Estimates, from a fitted model

ML-estimated volume per atom [Å³/atom]:
Na4MoC3S11 (P-1) | 22.5
KNiH<sub>6</sub>N<sub>3</sub> | 10.39
intermetallic Cs<sub>5</sub>Ti<sub>3</sub>In<sub>18</sub> | 30.6
RbC<sub>3</sub>N<sub>3</sub>O | 16.39
intermetallic Y<sub>9</sub>Cu<sub>31</sub> | 15.80
Rb<sub>3</sub>Nb<sub>2</sub>InSe<sub>11</sub> (rubidium niobium indium selenide) | 30.0
Lu<sub>2</sub>W<sub>4</sub>O<sub>11</sub> (lutetium tungsten oxide) | 11.92
Zn3Ni(OH)6Br2 | 12.20
Pt<sub>5</sub>ZnS (platinum zinc sulfide) | 15.19
CuC<sub>6</sub>O<sub>2</sub>Cl<sub>4</sub>H<sub>5</sub>Te | 15.27
Mg0.5Mn0.5C4O4N3H3 | 12.35
Ca<sub>5</sub>Ni<sub>2</sub>(BO<sub>3</sub>)<sub>4</sub>F<sub>2</sub> | 11.07
Ba0.3Mg0.7LiF2.8O0.1 | 10.99
Rb2PdSe2 | 29.4
Ca<sub>6</sub>Co<sub>5</sub>O<sub>15</sub> (calcium cobalt oxide) | 11.61
AgHgSCl | 24.4